Source of all values: a machine-learned model estimating the named method's output, not calculations or measurements. Some random noise has been added.

The ML-predicted DFT-HSE06 result for the neutral-interstitial binding energy of a vacancy decorated with three Zn on adjacent substitutional sites in diamond-cubic germanium with the Pt interstitial attached is 2.81 eV.
For a system consisting of substitutional Ni on the Ge site complexed with substitutional W on the Si site in zinc blende Si$_{0.5}$Ge$_{0.5}$ (modeled as an ordered alloy), the ML-predicted DFT-HSE06 E$_{bind}$ for neutral pair from neutral constituents (positive means attraction) is about 0.9 eV.
Density functional theory with ML-predicted DFT-HSE06 puts the binding energy (positive if they attract) (between neutral defects) for N on the O site paired with the Zn interstitial in alpha-quartz SiO2 at 5.6 eV.
Based on ML-predicted DFT-r2SCAN, the work of separation after relaxation for the Nb(110)/Si-terminated La$_{2}$SiO$_{5}$(010) stack with 0.44 ML of Cl between the layers (remark: not checked against measurements) is estimated at 0.0 J m-2.
Based on ML-predicted DFT-r2SCAN, the impurity-modified work of separation for a film of W(110) on PtSi(111) with 9.0e14 O atoms per square centimetre at the interface (remark: not checked against measurements) is estimated at 1.2 J m-2.
When the nearest-neighbour configuration of Au at a site normally held by Mo and a vacancy left by a missing Mo atom in single-layer MoSe$_{2}$ is treated with ML-predicted DFT-HSE06, the defect binding energy (pair and separate parts all uncharged, positive means bound) is 1.35 eV.
For the Ta_i–Ti_Si complex in Si, ML-predicted DFT-HSE06 gives the binding energy (neutral defects, energy released on pairing) as about 1.6 eV.
Result for Na at an interstitial site at an interface site in the IrSi (MnP type)/SiGe(110) stack (remark: an idealized interface), ML-predicted DFT-r2SCAN level, interface segregation energy: -2.1 eV.
The ML-predicted DFT-r2SCAN data give the work of separation after relaxation for the Mo(110)/PtSi(111) boundary decorated with 11.3 atoms of C per square nanometre (remark: not checked against measurements) as 0.82 J m-2.
Our ML-predicted DFT-r2SCAN estimate of the interfacial work of separation for the RuAl(110)/Sr-terminated SrZrO$_{3}$(101) stack with 4.5 atoms of Ti per square nanometre between the layers (remark: not checked against measurements) is 1.6 J m-2.
